Every entry in this file is a machine-learned estimate of what the listed functional would return, not a calculated or measured result. Some random noise has been added.

ML-r2SCAN+rVV10 puts the relaxed work of separation for a film of RuAl(110) on Y-ended aluminium diboride-type YB2(11-21) with S impurities at 5.6e14 cm⁻² at the interface (remark: this method has passed no lab check, and failed one on pairs that react) at 1.77 J/m².
System: a film of Au(001) on Nb2C(01-12) (anti-CdI2 structure) with 4.3e14 O atoms per square centimetre at the interface (remark: not checked against measurements); functional: ML-r2SCAN; relaxed work of separation (cost per unit area of detaching the film, with the impurity on the more favourable face): 1.1 J/m².
ML-r2SCAN puts the work of adhesion (energy per area to part the interface into relaxed surfaces, leaving the impurity where the energy is lower) for the Zn(0001)/MoSi2(110) (molybdenum disilicide structure) interface with 4.2e14 B atoms per square centimetre (remark: not checked against measurements) at about 1.9 J/m2.
Within ML-r2SCAN+rVV10, the relaxed separation energy per unit area for B-type pentoxide-type Ta2O5(100) covered first with 8.4 atoms/nm² of S and then with Sn(100) (remark: this method failed a lab check: a work of adhesion's change between two substrates) comes to about 0.56 J/m².
